Within ML-HSE, La4Sc9Sn18N39 (010) (P21/c) (from the bulk band edges) is found to have a valence band maximum below the vacuum level of 4.97 eV.
Within ML-HSE, the (110) surface of Y2Be2GeO7 (P-421m) (from the bulk band edges) is found to have a valence band maximum below the vacuum level of 7.32 eV.
The (100) surface of Pb2Cl3F (C2/m) (from the bulk band edges) was studied in ML-r²SCAN, where its valence band maximum below the vacuum level equals 7.39 eV.
CH4NaAgP2O7·3H2O (010) (Cc) (from the bulk band edges) was studied in ML-r²SCAN+U, where its valence band maximum below the vacuum level equals 5.91 eV.
The (110) surface of La3Sc2AlO9 (C2/c) (from the bulk band edges) was studied in ML-r²SCAN, where its valence band maximum below the vacuum level equals 5.19 eV.
Within ML-HSE, Fe2O3 (001) (C2/m) (from the bulk band edges) is found to have a valence band maximum below the vacuum level of 7.76 eV.
Al3Zn3MoSe9 (010) (Ibam) (from the bulk band edges) was studied in ML-HSE, where its valence band maximum below the vacuum level equals 6.14 eV.
Ag2HfO3 (10-12) (P63) (from the bulk band edges) was studied in ML-HSE, where its valence band maximum below the vacuum level equals 6.34 eV.
The (11-2) surface of CsNb(AsO4)2 (C2/m) (from the bulk band edges) was studied in ML-HSE, where its valence band maximum below the vacuum level equals 9.05 eV.
The (011) surface of NaH2PO4 (P21/c) (from the bulk band edges) was studied in ML-HSE, where its valence band maximum below the vacuum level equals 8.37 eV.
MoSi2O6 (11-1) (C2/c) (from the bulk band edges) was studied in ML-HSE, where its valence band maximum below the vacuum level equals 7.28 eV.
Within ML-HSE, BeSc2SeS3 (201) (P2/m) (from the bulk band edges) is found to have a valence band maximum below the vacuum level of 6.33 eV.
Sr2Ge (010) (Pnma) (from the bulk band edges) was studied in ML-r²SCAN, where its valence band maximum below the vacuum level equals 2.77 eV.
Within ML-r²SCAN, MgLa2CoO5 (310) (P4/mbm) (from the bulk band edges) is found to have a valence band maximum below the vacuum level of 4.46 eV.
The (001) surface of Rb2ZnSnSe4 (P4/n) (from the bulk band edges) was studied in ML-r²SCAN+rVV10, where its valence band maximum below the vacuum level equals 4.72 eV.
Ca2TeO5 (100) (C2) (from the bulk band edges) was studied in ML-r²SCAN, where its valence band maximum below the vacuum level equals 5.34 eV.
C4H6K2MoO11 (010) (P21) (from the bulk band edges) was studied in ML-HSE, where its valence band maximum below the vacuum level equals 7.25 eV.
Within ML-r²SCAN, YPS4 (100) (P21/c) (from the bulk band edges) is found to have a valence band maximum below the vacuum level of 6.60 eV.
ordered LiTa0.5Nb0.5S2 (10-10) (P-6m2) (from the bulk band edges) was studied in ML-r²SCAN+rVV10, where its valence band maximum below the vacuum level equals 4.07 eV.
The (11-22) surface of Al6SbAsS6 (P312) (from the bulk band edges) was studied in ML-HSE, where its valence band maximum below the vacuum level equals 6.32 eV.
InAsS4 (112) (Cmcm) (from the bulk band edges) was studied in ML-r²SCAN, where its valence band maximum below the vacuum level equals 6.48 eV.
KBaPdTaO6 (331) (F-43m) (from the bulk band edges) was studied in ML-r²SCAN, where its valence band maximum below the vacuum level equals 6.13 eV.
ordered CuGa0.5Al0.5S2 (102) (I-42m) (from the bulk band edges) was studied in ML-HSE, where its valence band maximum below the vacuum level equals 6.01 eV.
KNbTeO6 (013) (Ima2) (from the bulk band edges) was studied in ML-HSE, where its valence band maximum below the vacuum level equals 7.58 eV.
Within ML-r²SCAN, CaCoO3 (111) (C2/m) (from the bulk band edges) is found to have a valence band maximum below the vacuum level of 5.71 eV.
Sr6Sc2In4O15 (201) (C2) (from the bulk band edges) was studied in ML-r²SCAN, where its valence band maximum below the vacuum level equals 4.94 eV.
The (001) surface of Y2H2SO (P4/nmm) (from the bulk band edges) was studied in ML-r²SCAN, where its valence band maximum below the vacuum level equals 6.37 eV.
Within ML-HSE, the (111) surface of MgY2Se4 (Fd-3m) (from the bulk band edges) is found to have a valence band maximum below the vacuum level of 5.49 eV.
The (101) surface of MgMnAsPO8 (Pmmm) (from the bulk band edges) was studied in ML-r²SCAN, where its valence band maximum below the vacuum level equals 7.87 eV.
Within ML-r²SCAN, SiB6As (10-1) (P-1) (from the bulk band edges) is found to have a valence band maximum below the vacuum level of 5.80 eV.
AgCoPdO4 (110) (Imma) (from the bulk band edges) was studied in ML-HSE, where its valence band maximum below the vacuum level equals 6.12 eV.
The (103) surface of RbFeTe2 (I-4m2) (from the bulk band edges) was studied in ML-r²SCAN, where its valence band maximum below the vacuum level equals 4.47 eV.